a-Ba₀.₇₂Si₀.₁₆P₀.₁₂O₁.₃₄ / ML-r²SCAN (remark: a learned potential made the glass) / static dielectric constant 14.2
a-Mg₀.₈₅P₀.₁₅O₁.₂₂₅ / ML-r²SCAN (remark: a learned potential made the glass) / static dielectric constant 9.0
a-Al₀.₉₂Nb₀.₀₈O₁.₅₈ / ML-r²SCAN (remark: a learned potential made the glass) / static dielectric constant 9.7
amorphous Cu89Ca11 oxynitride with 59% N / ML-r²SCAN (remark: a learned potential made the glass) / static dielectric constant 15.1
a-La₀.₅₆Sr₀.₂Zr₀.₁₈Ti₀.₀₆O₁.₅₂ / ML-r²SCAN (remark: a learned potential made the glass) / static dielectric constant 22.7
amorphous Hf82Ta11Al7 oxide / ML-r²SCAN (remark: a learned potential made the glass) / static dielectric constant 18.7
amorphous Al70Si19Hf11 oxide / ML-r²SCAN (remark: a learned potential made the glass) / static dielectric constant 8.6
a-Sn₀.₄₉Y₀.₁₉Si₀.₁₇B₀.₁₅O₁.₈₃ / ML-r²SCAN (remark: a learned potential made the glass) / static dielectric constant 12.1
a-P₀.₅La₀.₃₇Ti₀.₁₃O₂.₀₆₅ / ML-r²SCAN (remark: a learned potential made the glass) / static dielectric constant 13.0
a-In₀.₉₇Sn₀.₀₃O₁.₅₂ / ML-r²SCAN (remark: a learned potential made the glass) / static dielectric constant 16.0
a-Hf₀.₇Zr₀.₂Y₀.₁O₁.₉₅ / ML-r²SCAN (remark: a learned potential made the glass) / static dielectric constant 20.3
a-Hf₀.₄₈Zr₀.₃₅Si₀.₁₇O₂ / ML-r²SCAN (remark: a learned potential made the glass) / static dielectric constant 17.3
amorphous Zr42W30Ti28 oxide / ML-r²SCAN (remark: a learned potential made the glass) / static dielectric constant 18.7
a-LaSiOxNy (La:Si = 53:47, O:N = 78:22) / ML-r²SCAN (remark: a learned potential made the glass) / static dielectric constant 17.1
a-ScZrOxNy (Sc:Zr = 87:13, O:N = 50:50) / ML-r²SCAN (remark: a learned potential made the glass) / static dielectric constant 24.9
amorphous Ti69Si16La15 oxide / ML-r²SCAN (remark: a learned potential made the glass) / static dielectric constant 22.8
amorphous In42Si22Ga22Ge14 oxide / ML-r²SCAN (remark: a learned potential made the glass) / static dielectric constant 10.8
a-SiCaOxNy (Si:Ca = 82:18, O:N = 53:47) / ML-r²SCAN (remark: a learned potential made the glass) / static dielectric constant 8.0
a-Si₀.₅₁As₀.₂₃Se₀.₂₆ / ML-r²SCAN (remark: a learned potential made the glass) / static dielectric constant 10.5
amorphous Ga55Sn45 oxide / ML-r²SCAN (remark: a learned potential made the glass) / static dielectric constant 13.2
amorphous Hf58Al25Sc17 oxide / ML-r²SCAN (remark: a learned potential made the glass) / static dielectric constant 16.9
a-Si₀.₆₄La₀.₃₆O₁.₈₂ / ML-r²SCAN (remark: a learned potential made the glass) / static dielectric constant 10.7
amorphous Te44Hf25La24N7 oxide / ML-r²SCAN (remark: a learned potential made the glass) / static dielectric constant 17.4
a-AlLaOxNy (Al:La = 79:21, O:N = 53:47) / ML-r²SCAN (remark: a learned potential made the glass) / static dielectric constant 13.8